Approximate values from a learned model for known or invented materials (not calculations).

Within ML-r²SCAN+rVV10, the BaSO$_4$(001)–TiAl(101) interface (remark: this method failed a lab check) is found to have an ideal work of separation (W$_{sep}$) of 0.58 J/m^2. the YF$_3$(001)–Zn(0001) interface was studied in ML-r²SCAN+rVV10 (remark: this method failed a lab check), where its ideal work of separation (W$_{sep}$) equals 0.44 J/m^2. the VN(110)–CuZn(110) interface was studied in ML-r²SCAN+rVV10 (remark: this method failed a lab check), where its ideal work of separation (W$_{sep}$) equals 2.65 J/m^2. Within ML-r²SCAN+rVV10, Au(001) on Sc2O3(110) (bixbyite structure) (remark: this method failed a lab check) is found to have an ideal work of separation (W$_{sep}$) of 0.93 J/m^2. Within ML-r²SCAN+rVV10, Rh(111) on TaN-ended Ta2N(−12−11) (ε-Fe2N structure) (remark: this method failed a lab check) is found to have an ideal work of separation (W$_{sep}$) of 5.09 J/m^2. the TaN-terminated Ta$_2$N(11$\bar{2}$1)–Pb(001) interface was studied in ML-r²SCAN+rVV10 (remark: this method failed a lab check), where its ideal work of separation (W$_{sep}$) equals 1.84 J/m^2. Within ML-r²SCAN+rVV10, the NbN(110)–Sr(111) interface (remark: this method failed a lab check) is found to have an ideal work of separation (W$_{sep}$) of 2.21 J/m^2. the LiNbO$_3$(11$\bar{2}$0)–Cu(001) interface was studied in ML-r²SCAN+rVV10 (remark: this method failed a lab check), where its ideal work of separation (W$_{sep}$) equals 0.99 J/m^2. Within ML-r²SCAN+rVV10, the Ga-terminated Ti$_2$GaC(0001)–Pd(001) interface (remark: this method failed a lab check) is found to have an ideal work of separation (W$_{sep}$) of 4.41 J/m^2. Within ML-r²SCAN+rVV10, the B-terminated HfB$_2$(0001)–Ce(001) interface (remark: this method failed a lab check) is found to have an ideal work of separation (W$_{sep}$) of 5.22 J/m^2. K(110) on MoN(0001) (δ-MoN structure) was studied in ML-r²SCAN+rVV10 (remark: this method failed a lab check), where its ideal work of separation (W$_{sep}$) equals 1.45 J/m^2. Within ML-r²SCAN+rVV10, the La$_2$O$_3$(0001)–Cu(111) interface (remark: this method failed a lab check) is found to have an ideal work of separation (W$_{sep}$) of 0.95 J/m^2. Within ML-r²SCAN+rVV10, the Ru-terminated RuSi(111)–Be(0001) interface (remark: this method failed a lab check) is found to have an ideal work of separation (W$_{sep}$) of 2.92 J/m^2. Within ML-r²SCAN+rVV10, the YVO$_4$(100)–Ti(0001) interface (remark: this method failed a lab check) is found to have an ideal work of separation (W$_{sep}$) of 2.57 J/m^2. Within ML-r²SCAN+rVV10, the CeO$_2$(110)–Al(111) interface (remark: this method failed a lab check) is found to have an ideal work of separation (W$_{sep}$) of 1.99 J/m^2. Within ML-r²SCAN+rVV10, the VN(110)–Cu(001) interface (remark: this method failed a lab check) is found to have an ideal work of separation (W$_{sep}$) of 2.84 J/m^2. Within ML-r²SCAN+rVV10, the diamond-type C(110)–Pd(001) interface (remark: this method failed a lab check) is found to have an ideal work of separation (W$_{sep}$) of 4.36 J/m^2. the LaAlO$_3$(10$\bar{1}$0)–Be(0001) interface was studied in ML-r²SCAN+rVV10 (remark: this method failed a lab check), where its ideal work of separation (W$_{sep}$) equals 0.96 J/m^2. Within ML-r²SCAN+rVV10, the Y-terminated YB$_2$(11$\bar{2}$1)–Zn(0001) interface (remark: this method failed a lab check) is found to have an ideal work of separation (W$_{sep}$) of 2.02 J/m^2. the Sc-terminated ScB$_2$(0001)–Ni(111) interface was studied in ML-r²SCAN+rVV10 (remark: this method failed a lab check), where its ideal work of separation (W$_{sep}$) equals 4.42 J/m^2. TiN(001) on Ca-ended CaZrO3(010) (orthorhombic perovskite structure) was studied in ML-r²SCAN+rVV10 (remark: this method failed a lab check), where its ideal work of separation (W$_{sep}$) equals 1.12 J/m^2. Within ML-r²SCAN+rVV10, Nb(110) on NiGe(011) (MnP structure) (remark: this method failed a lab check) is found to have an ideal work of separation (W$_{sep}$) of 3.43 J/m^2. the TaSi$_2$(0001)–Sb(0001) interface was studied in ML-r²SCAN+rVV10 (remark: this method failed a lab check), where its ideal work of separation (W$_{sep}$) equals 1.22 J/m^2. the CaF$_2$(110)–Cu$_3$Au(111) interface was studied in ML-r²SCAN+rVV10 (remark: this method failed a lab check), where its ideal work of separation (W$_{sep}$) equals 0.49 J/m^2. Within ML-r²SCAN+rVV10, Rh(111) on In2O3(11−20) (corundum structure) (remark: this method failed a lab check) is found to have an ideal work of separation (W$_{sep}$) of 1.91 J/m^2. the YVO$_4$(110)–Al$_3$Sc(111) interface was studied in ML-r²SCAN+rVV10 (remark: this method failed a lab check), where its ideal work of separation (W$_{sep}$) equals 1.08 J/m^2. Within ML-r²SCAN+rVV10, the BaWO$_4$(101)–Ni(001) interface (remark: this method failed a lab check) is found to have an ideal work of separation (W$_{sep}$) of 0.76 J/m^2. the VN(110)–Nb(110) interface was studied in ML-r²SCAN+rVV10 (remark: this method failed a lab check), where its ideal work of separation (W$_{sep}$) equals 4.39 J/m^2. the Sb$_2$O$_3$(100)–W(110) interface was studied in ML-r²SCAN+rVV10 (remark: this method failed a lab check), where its ideal work of separation (W$_{sep}$) equals 1.04 J/m^2. Within ML-r²SCAN+rVV10, the TiC(001)–Ni(111) interface (remark: this method failed a lab check) is found to have an ideal work of separation (W$_{sep}$) of 3.44 J/m^2. the Mg$_2$SiO$_4$(100)–Na(110) interface was studied in ML-r²SCAN+rVV10 (remark: this method failed a lab check), where its ideal work of separation (W$_{sep}$) equals 0.71 J/m^2. Within ML-r²SCAN+rVV10, the TaSi$_2$(11$\bar{2}$1)–Cr(110) interface (remark: this method failed a lab check) is found to have an ideal work of separation (W$_{sep}$) of 4.13 J/m^2.